Machine-learning estimates, not calculations

Crystal	System	Method	Migration barrier [eV]
wurtzite ZnO	migration of the copper interstitial, 2+ charge state	ML-predicted DFT-HSE06	0.58